formula & space group & theory & integrated intensity of the strongest infrared absorption band [km/mol] \\
\hline
Nd2W2O7 & I41/a & ML-r2SCAN+U and HSE06 & 3350 \\
BeCd2S3 & Cmc21 & ML-r2SCAN & 530 \\
SmEuO3 & R-3c & ML-r2SCAN+U and HSE06 & 1561 \\
Rb2Cu2MoF12 & Cc & ML-r2SCAN+U and HSE06 & 658 \\
CsAg2VO4 & Pnma & ML-r2SCAN+rVV10 and r2SCAN & 1353 \\
CsLuCdTe3 & Cmcm & ML-r2SCAN+rVV10 and r2SCAN & 237 \\
RbC3O3 & R3m & ML-r2SCAN & 2465 \\
Sc3AlZn2Ir2Se11 & C2/c & ML-r2SCAN & 766 \\
Ra2Y4Ni2Se5O5 & P-1 & ML-r2SCAN+U & 1801 \\
Cs12MoW7F36 & P2/c & ML-r2SCAN+U+rVV10 and HSE06 & 1286 \\
LaAu(CO3)2 & C2/c & ML-r2SCAN & 3678 \\
Na8PbO6 & R-3 & ML-r2SCAN & 1732 \\
Sr3VIn3Ir3O11 & P21/c & ML-r2SCAN & 2396 \\
HCdBr3 & Pnma & ML-r2SCAN+rVV10 and r2SCAN & 767 \\
Sr2GaSbN4 & Pmn21 & ML-r2SCAN & 1487 \\
Cr3SbAs3O14 & P-1 & ML-r2SCAN+U and HSE06 & 2160 \\